Values estimated by a neural network for real and hypothetical materials (not simulated directly).

junction between InGaAs (In content 56.25%) and AlAsSb (Sb content 93.75%), pseudomorphic on InP(110) / ML-HSE06 with spin–orbit coupling (remark: this method failed a lab check) / ΔEc (second layer relative to the first layer) 0.76 eV
BaSm2S4 (space group P2/m) / ML-r2SCAN+rVV10 (remark: without LO-TO splitting) / highest optical phonon frequency at Γ 301 1/cm
Sc₂Al₆Si (space group C2/m) / ML-r2SCAN / unscreened plasma frequency 4.97 eV
Bi₂HgSe₄ (space group R3̄m), point defect F_Se, at the chemical potential limit most favorable to the defect / ML-r2SCAN+rVV10 with HSE06 band edges (remark: further charges may be stable) / defect formation energy at mid-gap 0.56 eV
PtSe₂ monolayer/TiN(100) / ML-r2SCAN+rVV10 / unrelaxed separation energy per unit area 1.02 J m⁻²
K₂Y₄Sn₂Se₁₁ (space group P4/ncc), point defect P_Se / an ML model of the study of a defect (r2SCAN+rVV10, against HSE06's band edges) (remark: further charges may be stable) / defect formation enthalpy at mid-gap EF under the growth conditions most favourable to the defect 1.57 eV
VWFeNiB₂ (space group Pmn2₁) / ML-r2SCAN / predicted band gap 0.00 eV
La₂Au₆Sb (space group P3̄), point defect V_La[0], La-rich / ML-r2SCAN / energy of formation 4.02 eV
(101) Pd₂Mn surface (space group Pnma) / ML-r2SCAN / surface energy σ 1.71 J m⁻²
CaYClO₆ (space group P3̄1c) / ML-r2SCAN / effective mass of holes 5.5 m0
Gd2Pb2O7 (space group Fd-3m) / ML-r2SCAN (remark: without LO-TO splitting) / highest optical phonon frequency at Γ 634 1/cm
Ca2CrO4 (space group Pna21) / ML-r2SCAN+U / electron effective mass m* 15.2 m0
α-chromium, dilute Ti solute / ML-r2SCAN / solution energy E_sol (elemental solute reference) 0.39 eV
Os₃Ba deposited on Al₂O₃ / ML-r2SCAN (remark: a learned potential made the glass; this method failed a lab check) / EWF 3.31 eV
Ca₂MnN₃ (space group P1̄) / ML-r2SCAN / effective mass of holes 2.72 m0
NbRh3 on CdS(0001) / ML-r2SCAN / interfacial energy γ 0.82 J m⁻²